Values estimated by a neural network for materials that may not exist (not simulated directly):

At the ML-r²SCAN level, monoclinic Sc<sub>6</sub>CO<sub>2</sub>Ta<sub>2</sub> [C2/m] shows a ρλ along the worst axis of 38.4 ×10⁻¹⁶ Ω m². According to ML-r²SCAN, monoclinic Mg<sub>6</sub>In<sub>2</sub>Ga<sub>2</sub>Sn [C2/m] has a ρλ along the worst axis of 15.4 ×10⁻¹⁶ Ω m².